Surrogate-model predictions

Formula	Case	Theory	Result
Y2O3	Hf_int carrying total charge +4, bixbyite	ML-r2SCAN	long-range migration barrier 2.05 eV
2H-MoS2	Fe on Mo's site next to K on Mo's site	ML-HSE06	binding energy (positive if they attract) (Fe_Mo(0) + K_Mo(0) → Fe_Mo–K_Mo(0)) 0.42 eV